1. HfVF6 (C2/m): ML-HSE06 hybrid DFT predicted band gap 3.93 eV
2. WRuSe2S2 (Cmc21): ML-HSE06+D3 predicted band gap 1.40 eV
3. KSnPbS11 (Cm): ML-HSE06 hybrid DFT predicted band gap 1.50 eV
4. Zn2GaAsS2 (Cmc21): ML-HSE06 hybrid DFT predicted band gap 2.46 eV
5. K4TlAsMo2O12 (P-3): ML-HSE06 hybrid DFT predicted band gap 3.98 eV
6. Li3SbO4 (Pmn21): ML-DD-r2SCANH predicted band gap 6.86 eV
7. Li3VTeS3 (R3m): ML-HSE06 hybrid DFT predicted band gap 2.05 eV
8. FeHf2(PO)6Cl6·8H2O (P-1): ML-HSE06 hybrid DFT predicted band gap 3.97 eV